Machine-learning estimates, not calculations

Crystal & Symmetry & Case & Method & Binding energy (positive if they attract) (Sr_Hf(-2) + Co_i(+3) → Sr_Hf–Co_i(+1)) [eV] \\
\hline
monoclinic HfO2 & P21/c & Sr on Hf's site next to interstitial Co & ML-estimated HSE & 1.96 \\